Machine-learning estimates for real and hypothetical materials (not calculations)

Calculations on C4H12Cl4S2Mn (P21/c) with ML-r²SCAN+rVV10 yield an electron effective mass of 15.1 m_e.
With ML-r2SCAN, we obtain for K2Na2Nd4V2O13 (C2/m) an electron effective mass of 12.4 m_e.
Calculations on monoclinic Sc$_2$PdBaO$_6$ (P2$_1$) with ML-r²SCAN+rVV10 yield an electron effective mass of 4.6 m_e.
With ML-r2SCAN, we obtain for triclinic Tl$_2$PbCuI$_6$O$_{12}$ (P1) an electron effective mass of 9.7 m_e.
With ML-r²SCAN+rVV10, we obtain for trigonal Rb$_3$TlH$_2$Bi$_2$ (P3m1) an electron effective mass of 0.206 m_e.
Calculations on monoclinic CuP$_2$O$_6$ (copper metaphosphate) (C2/c) with ML-r2SCAN yield an electron effective mass of 21.0 m_e.
With ML-r²SCAN+U, we obtain for monoclinic OsPdSr$_2$O$_6$ (P2$_1$/c) an electron effective mass of 2.34 m_e.
With ML-r2SCAN, we obtain for Y3ScO6 (P21/m) an electron effective mass of 1.11 m_e.